Estimates from a network trained on simulations for known or invented materials (not simulated directly):

[ML-r2SCAN meta-GGA] Pt2Ni3Si2 in C2/m: small-sphere absorption in water over the 700–1350 nm range = 5.3 μm²/μm³
[ML-r2SCAN meta-GGA] Sc5SbTe5 in C2/m: small-sphere absorption in water over the 700–1350 nm range = 8.4 μm²/μm³
[ML-r2SCAN meta-GGA] V2CrCo3 in Cmmm: small-sphere absorption in water over the 700–1350 nm range = 3.3 μm²/μm³
[ML-r2SCAN meta-GGA] Al3Au5Sr2 in Ibam: small-sphere absorption in water over the 700–1350 nm range = 3.8 μm²/μm³
[ML-r2SCAN meta-GGA] Zn2MgLa3 in I4/mmm: small-sphere absorption in water over the 700–1350 nm range = 4.7 μm²/μm³
[ML-r2SCAN meta-GGA] ZnHf5Sc6 in Immm: small-sphere absorption in water over the 700–1350 nm range = 5.2 μm²/μm³
[ML-r2SCAN+rVV10] BiSr2Sb2 in Immm: small-sphere absorption in water over the 700–1350 nm range = 4.8 μm²/μm³
[ML-r2SCAN meta-GGA] PbPd9Nb21Dy2Sr7 in P4: small-sphere absorption in water over the 700–1350 nm range = 4.8 μm²/μm³
[ML-r2SCAN meta-GGA] Y8Al4Zn16Si3Sn9 in P3: small-sphere absorption in water over the 700–1350 nm range = 3.6 μm²/μm³
[ML-r2SCAN meta-GGA] Pt4In2Nb6Pr9 in P3m1: small-sphere absorption in water over the 700–1350 nm range = 4.2 μm²/μm³
[ML-r2SCAN meta-GGA] Ni2MoSc in Amm2: small-sphere absorption in water over the 700–1350 nm range = 4.0 μm²/μm³
[ML-r2SCAN meta-GGA] In2RuO6 in P212121: small-sphere absorption in water over the 700–1350 nm range = 3.2 μm²/μm³
[ML-r2SCAN meta-GGA] Sn3RuTi3Ge2 in P-62m: small-sphere absorption in water over the 700–1350 nm range = 4.4 μm²/μm³
[ML-r2SCAN meta-GGA] GaMgMoN in P-6m2: small-sphere absorption in water over the 700–1350 nm range = 4.9 μm²/μm³
[ML-r2SCAN meta-GGA] Cu5Nb3Ti2Sc3P3 in P4/nmm: small-sphere absorption in water over the 700–1350 nm range = 5.1 μm²/μm³
[ML-r2SCAN meta-GGA] Co3GaSc4 in I4/mmm: small-sphere absorption in water over the 700–1350 nm range = 7.4 μm²/μm³
[ML-r2SCAN+rVV10] PdRhAs4 in P2/m: small-sphere absorption in water over the 700–1350 nm range = 4.0 μm²/μm³
[ML-r2SCAN meta-GGA] BaPt3Al5 in Cmcm: small-sphere absorption in water over the 700–1350 nm range = 4.7 μm²/μm³
[ML-r2SCAN meta-GGA] Cu9AgPd2 in P4/mmm: small-sphere absorption in water over the 700–1350 nm range = 3.9 μm²/μm³
[ML-r2SCAN meta-GGA] Hf2ZrGa in P4/mmm: small-sphere absorption in water over the 700–1350 nm range = 3.9 μm²/μm³
[ML-r2SCAN meta-GGA] MgRu4Al7 in C2: small-sphere absorption in water over the 700–1350 nm range = 4.7 μm²/μm³
[ML-r2SCAN meta-GGA] BaMg2Sn in I4/mmm: small-sphere absorption in water over the 700–1350 nm range = 4.8 μm²/μm³
[ML-r2SCAN meta-GGA] Au3Rh25Pd2Ti10 in Pbam: small-sphere absorption in water over the 700–1350 nm range = 3.0 μm²/μm³
[ML-r2SCAN meta-GGA] SnPt2Pa in Pbcm: small-sphere absorption in water over the 700–1350 nm range = 4.7 μm²/μm³